Read every value below as a machine-learned estimate of what the stated method would give, not as a calculation or measurement. Some random noise has been added.

If ML-predicted r²SCAN is used for an interface holding boron at a coverage of 1.50 ML between Sb (0001) and LaPO4 (010) (remark: not checked against measurements), the resulting interfacial work of separation (both surfaces relaxed, impurity retained by the one that binds it more strongly) is 0.3 J/m^2.
System: one palladium atom in an interstitial position at an interface site in the Yb/SiGe (001) stack (remark: an idealized interface); functional: ML-predicted r²SCAN; solute segregation energy (energy with the dopant at its preferred interface site less that with it in the semiconductor): -2.4 eV.
Q: What is the ML-predicted HSE pair binding energy for neutral defects (positive = bound) for the complex formed by a substitutional gallium impurity at the indium site and a cobalt interstitial in zinc-blende indium phosphide (F-43m)? A: about 0.5 eV.
The ML-predicted r²SCAN value of the relaxed adhesion energy (work per area to split the interface, minimized over which surface keeps the impurity) for TiAl (101)/polar orthorhombic hafnia-type ZrO2 (210) with magnesium at 7.8 atoms per nm² between film and substrate (remark: not checked against measurements) is about 1.4 J/m^2.
For the V_Mo defect directly beside the P_Se substitutional defect in 1L MoSe2, ML-predicted HSE gives the association energy (energy released on pairing, with all species neutral) as about 1.6 eV.
Here the binding energy of the complex (energy cost of separating the pair) for neutral defects for Cr on Si's site next to Hf on Si's site in diamond cubic Si (Fd-3m) is given by ML-predicted HSE as 2.0 eV.
Using ML-predicted r²SCAN, we find that the relaxed work of adhesion for the Sr (111)/V2C (111) junction incorporating magnesium at an areal density of 5.2 nm^-2 (remark: not checked against measurements) is about 1.40 J/m^2.
The short answer is that the ML-predicted r²SCAN work of separation after relaxation for Cu (111) on B-ended TaB2 (0001) with carbon at 13.5 atoms per nm² between them (remark: not checked against measurements) is 0.8 J/m^2.
For a complex of one vacancy and two C and one Zn on adjoining lattice sites in diamond cubic silicon (Fd-3m, #227), the total binding energy (energy released on assembling the neutral cluster from isolated neutral defects) expected from ML-predicted HSE is 2.48 eV.
Our ML-predicted r²SCAN estimate of the segregation energy per dopant atom for the a-Hf2La2O7/Si (001) interface with a single zirconium interstitial (remark: an idealized interface; a learned potential made the glass) is about -1.5 eV.
The predicted minimum segregation energy (interface minus semiconductor interior, at the most favourable site) for one palladium atom in an interstitial position in the interfacial region of Rh (fcc)/Ge (001) (remark: an idealized interface), using ML-predicted r²SCAN, is -2.05 eV.
Question: For the palladium interstitial at the junction of ZrAg (relaxed from COD 1509569) and Ge (001) (remark: an idealized interface), what is the bulk-to-interface segregation energy in ML-predicted r²SCAN? Answer: -2.5 eV.
ML-predicted r²SCAN predicts the segregation energy (final minus initial energy as the dopant leaves the semiconductor interior for the best interface site) for the vanadium interstitial at the interface that Si (001) forms with a-Y0.8Sr0.2O1.4 (remark: an idealized interface; a learned potential made the glass) to be 0.3 eV.
